compound & symmetry & case & theory & remark & result \\
\hline
junction between KNbO$_{3}$ and AgSb$_{0.5}$Ta$_{0.5}$O$_{3}$, (001) orientation, at the in-plane lattice constant of Sr$_{0.5}$Pb$_{0.5}$Zr$_{0.5}$Hf$_{0.5}$O$_{3}$ & - & - & an ML model of a dielectric-dependent hybrid with spin–orbit coupling & this method failed a lab check & electron barrier from the first layer into the second 0.82 eV \\
monolayer MoS$_{2}$ in contact with Ru(0001) & - & - & ML-r²SCAN+rVV10 with HSE06 band edges & this method failed a lab check & electron barrier 0.74 eV \\
Ge$_{6}$Tm$_{4}$Zn$_{5}$ & Cmc2$_{1}$, no. 36 & (110)-oriented surface & ML-r2SCAN & - & work function 3.91 eV \\
tetragonal CuBSe$_{2}$(110) contacted by hexagonal Zn(0001) & - & - & ML-r²SCAN+rVV10 with HSE06 band edges & this method failed a lab check & electron barrier 1.23 eV \\
Gd2HfO5 & P21/c & - & ML-r²SCAN and HSE06 & - & electronic permittivity 4.04 \\
monolayer SnSe$_{2}$ in contact with RuAl(110) & - & - & ML-r²SCAN+rVV10 & - & unrelaxed work of separation 4.93 J/m² \\
Co2HfGe & Pnma & (100) surface & ML-r2SCAN & - & work function 3.61 eV \\
Ga$_{2}$NiO$_{4}$ & R3m, no. 160 & - & ML-r²SCAN+U & - & formation energy -1.87 eV/atom \\
Ba$_{2}$Pd & Pnma, no. 62 & (001)-oriented surface & ML-r2SCAN & - & surface energy 0.33 J/m2 \\
Ca3Ga2N4 & C2/c & at 300 K & ML-r2SCAN & - & isotopically pure lattice thermal conductivity 4.9 W/(m K) \\
amorphous Al$_{0.75}$Si$_{0.22}$Ba$_{0.03}$O$_{1.59}$ & - & - & ML-r2SCAN & a learned potential made the glass & static dielectric constant 7.6 \\
Ba2YCu2TaO8 & P4/mmm & - & ML-r2SCAN & without LO-TO splitting & highest zone-center phonon frequency 739 cm-1 \\
Mo$_{3}$Lu–a-HfSiO$_{4}$ interface, interfacial oxygen 7 nm⁻² & - & - & ML-r2SCAN & a learned potential made the glass; this method failed a lab check & effective work function 3.98 eV \\
Ti & P6$_{3}$/mmc, no. 194 & dilute solid solution of gallium & ML-r2SCAN & - & heat of solution from its element -1.15 eV \\
Al$_{2}$Ir$_{2}$La & Fddd, no. 70 & (111)-oriented surface & ML-r2SCAN & - & surface energy 1.34 J/m2 \\
AlCuSSe & Cc, no. 9 & (010)-oriented surface, from the bulk band edges & ML-r2SCAN & - & ionization energy 5.48 eV \\